Estimates, from a fitted model

For each compound: ML-estimated bandgap [eV]; ML-estimated relative permittivity
K2.7Rb0.3NaSn3Se8: 2.14 10.0
MnAg3Sc3Se7: 1.19 19.3
Tl0.9In0.6Sn0.4Se2 (No. 140): 1.32 28.1
BeReH9: 5.10 6.4
HgC0.89F0.11: 1.84 16.9
TaCa2N3: 2.73 17.3
MgFe3.9Co0.1NiO8: 1.90 14.5
MgS0.15Se0.85: 4.33 17.0
Ni0.79Mg0.21S: 0.60 14.2
La3AsO5Br2: 4.12 13.7
Li0.12Ag0.88AlSe2: 2.64 8.2
SeClO: 3.40 6.7
Ca0.56Zn0.44O (No. 225): 4.47 14.9
Fe2.74Al0.009Mn0.091O4: 2.03 22.1
CuBiSe0.4S0.6O (No. 129): 0.94 100
Tc0.98Re0.02O2: 0.46 25.4
GeO4Sc2: 3.78 16.9
In0.14Ga0.86Sb0.72P0.28: 0.83 15.5
AgSb2Te3Br: 0.83 64
Y0.5La0.5P: 0.66 26.8
AgCdNdP2 (No. 164): 0.96 24.1
Zn3Cs2S4: 3.98 9.5
Cs3Cu2I9: 1.12 8.0
Sr3Y2P4S16: 3.22 10.4